Approximate values: calculated results with some random noise added.

Question: For substitutional Se on Ge site 3 (4 Ti and 3 Si neighbors) in the amorphous Ti₀.₅₀(Si,Ge)0.50 contact film on Si₀.₅Ge₀.₅ (wide sample 3), what is the electron injection barrier shift in approximate r2SCAN (VASP, unrelaxed)? Answer: about -0.06 eV.
For the electron injection barrier shift of B_Si at the a-Ti₀.₅₀Si₀.₅₀/Si contact (plane 2, site 2, 4 Si neighbours, sample 10), approximate r2SCAN (Ansatz, unrelaxed, k points: 4) yields about 0.5 eV.
In approximate HSE06 with spin–orbit coupling, the electron injection barrier shift associated with substitutional Ga on Si site 1 (1 Ge and 3 Si neighbors) in layer 2 of the a-Ti₀.₃₃(Si,Ge)0.67/Si₀.₅Ge₀.₅ interface (sample 4) is about 0.26 eV.
The table lists the approximate HSE06 (VASP, unrelaxed) electron injection barrier shift for a substitutional indium impurity at the Si₀.₅Ge₀.₅/amorphous Ti₀.₆₂(Si,Ge)0.38 junction (sample 3, atomic plane 1, germanium site 3, adjacent to 3 titanium, 1 germanium and 2 silicon atoms) as 0.0 eV.
Property: electron injection barrier shift; system: gallium replacing silicon at site 4 (surrounded by 4 Ti and 4 Si) in atomic plane 1 of sample 3 of an amorphous Ti₀.₅₀Si₀.₅₀ contact on silicon; approximate HSE06 with spin–orbit coupling value: 0.09 eV.
Going by approximate r2SCAN (VASP, relaxed), the electron injection barrier shift for Sb for Ge in plane 1 (site 3, with 2 Ti and 3 Ge as neighbours) at a contact of amorphous Ti0.50Ge0.50 on Ge, sample 1 should be -0.25 eV.
Based on approximate r2SCAN (Ansatz, unrelaxed, k points: 4), the electron injection barrier shift for P_Si at the a-Ti₀.₃₃Si₀.₆₇/Si contact (plane 3, site 1, 4 Si neighbours, sample 4) is estimated at -0.91 eV.
According to approximate r2SCAN (VASP, relaxed, cells: 2, spin orbit: False), the electron injection barrier shift for As for Si in plane 4 (site 1, with 4 Si as neighbours) at a contact of amorphous Pt0.50Si0.50 on Si, sample 3 equals about -1.0 eV.
For As for Si in plane 5 (site 2, with 4 Si as neighbours) at a contact of amorphous Hf0.50Si0.50 on Si, sample 2, the electron injection barrier shift at the approximate HSE06 with spin–orbit coupling level of theory is -0.63 eV.
Approximate HSE06 with spin–orbit coupling puts the electron injection barrier shift for Sb_Si at the a-Ti₀.₅₀Si₀.₅₀/Si contact (plane 3, site 1, 4 Si neighbours, sample 14) (remark: the film changed) at 0.11 eV.
With approximate r2SCAN (VASP, relaxed), the electron injection barrier shift for Al_Si at the a-Ti₀.₅₀Si₀.₅₀/Si contact (plane 3, site 4, 4 Si neighbours, sample 17) is about 0.42 eV.
With the approximate HSE06 with spin–orbit coupling functional, the electron injection barrier shift for B for Ge in plane 1 (site 4, with 5 Ti, 1 Ge and 1 Si as neighbours) at a contact of amorphous Ti0.62(Si,Ge)0.38 on Si0.5Ge0.5, sample 4 works out to about 0.05 eV.
The entry for Ga for Si in plane 1 (site 3, with 2 Ti and 3 Si as neighbours) at a contact of amorphous Ti0.50Si0.50 on Si, sample 15 records the approximate r2SCAN (Ansatz, on VASP's structure) electron injection barrier shift as 0.06 eV.
Property: electron injection barrier shift; system: the Se_Si impurity at film site 1 in wide sample 9 of the Si/a-Ti₀.₅₀Si₀.₅₀ interface (local coordination 2 Ti + 2 Si); approximate r2SCAN (VASP, relaxed) value: about 0.01 eV.
[approximate HSE06 with spin–orbit coupling] The electron injection barrier shift for substitutional In on Si site 1 (3 Ti, 2 Ge and 1 Si neighbors) in plane 1 of the amorphous Ti₀.₆₂(Si,Ge)0.38/Si₀.₅Ge₀.₅ interface (sample 3) is about -0.07 eV.
The approximate HSE06 (VASP, unrelaxed, k points: 2) electron injection barrier shift for arsenic replacing silicon at site 2 (surrounded by 1 Ti and 4 Si) in atomic plane 2 of sample 7 of an amorphous Ti₀.₅₀Si₀.₅₀ contact on silicon is about -0.27 eV.
